Surrogate-model predictions for materials that may not exist (not first-principles results)

We ran ML-r2SCAN on a neutral P vacancy in Mg15As3P3N4 (P21) (P-rich) and found that its ΔE_f is 3.8 eV. We ran ML-r²SCAN+rVV10 on the neutral V_Cd defect in CdAl₄P₄Se (R3m, No. 160) (cadmium-rich environment) and found that its ΔE_f is 2.6 eV. We ran ML-r2SCAN on a neutral Cd vacancy in Cd2Sn2As3P (C2) (Cd-rich) and found that its ΔE_f is 2.3 eV. We ran ML-PBEsol on a neutral O vacancy in NaLi5Zn6V5TaO24 (P1) (O-rich) and found that its ΔE_f is 4.0 eV. When the neutral V_S defect in Cu₂MgSiS₄ (C2/c, No. 15) (sulfur-rich environment) is calculated with ML-r2SCAN, the ΔE_f is 3.1 eV. We ran ML-r2SCAN on a neutral Ir vacancy in Ir (Fm-3m) (Ir-rich) and found that its ΔE_f is 1.9 eV. When a neutral Se vacancy in BeAl2Se4 (Fd-3m) (Se-rich) is calculated with ML-r2SCAN, the ΔE_f is 3.6 eV. We ran ML-r²SCAN+rVV10 on the neutral V_Ca defect in Ca₄Cu (Cmce, No. 64) (calcium-rich environment) and found that its ΔE_f is 1.2 eV. We ran ML-r2SCAN on the neutral V_Ag defect in Ag₂TiTe₂S (Cmc2₁, No. 36) (silver-rich environment) and found that its ΔE_f is 0.4 eV. When a neutral Li vacancy in Li2GeS3 (Cc) (Li-rich) is calculated with ML-r2SCAN, the ΔE_f is 3.8 eV. When the neutral V_O defect in Ba₂PdHfO₆ (Fm3̄m, No. 225) (oxygen-rich environment) is calculated with ML-r2SCAN, the ΔE_f is 2.8 eV. When the neutral V_Ga defect in Mg₂ZrRh₄Ga (P4/mmm, No. 123) (gallium-rich environment) is calculated with ML-r2SCAN, the ΔE_f is 3.9 eV. When the neutral V_W defect in Y₂WO₆ (P2/c, No. 13) (tungsten-rich environment) is calculated with ML-r2SCAN, the ΔE_f is 14.8 eV. When the neutral V_Sb defect in ZrSi₂Sb₄ (Cmcm, No. 63) (antimony-rich environment) is calculated with ML-r2SCAN, the ΔE_f is 1.1 eV. When a neutral O vacancy in Ni3SnO5 (P21/c) (O-rich) is calculated with ML-r²SCAN+U, the ΔE_f is 4.0 eV. When the neutral V_N defect in TaTi₇N₈ (P3̄, No. 147) (nitrogen-rich environment) is calculated with ML-r2SCAN, the ΔE_f is 2.8 eV. We ran ML-r²SCAN+U on a neutral O vacancy in Fe6O13 (C2/m) (O-rich) and found that its ΔE_f is 0.2 eV. When the neutral V_Ni defect in MgNi₃Se₄ (P4̄3m, No. 215) (nickel-rich environment) is calculated with ML-r2SCAN, the ΔE_f is 0.8 eV. When the neutral V_O defect in GaBa₂IrO₆ (R3m, No. 160) (oxygen-rich environment) is calculated with ML-r2SCAN, the ΔE_f is 2.8 eV. When the neutral V_Ir defect in ScAlIrSi₂ (I4̄m2, No. 119) (iridium-rich environment) is calculated with ML-r2SCAN, the ΔE_f is 3.0 eV. When the neutral Vac_O defect in BaCa₂V₂O₈ (R3̄m, No. 166) (oxygen-rich environment) is calculated with ML-r2SCAN, the ΔE_f is 5.4 eV. When a neutral N vacancy in Zn15O8N14 (Cmc21) (N-rich) is calculated with ML-r2SCAN, the ΔE_f is 0.2 eV. When the neutral V_Co defect in CoPdO₃ (R3̄, No. 148) (cobalt-rich environment) is calculated with ML-r²SCAN+U, the ΔE_f is 4.0 eV. We ran ML-r²SCAN+U on the neutral V_O defect in LiAlZrO₄ (Cc, No. 9) (oxygen-rich environment) and found that its ΔE_f is 6.8 eV.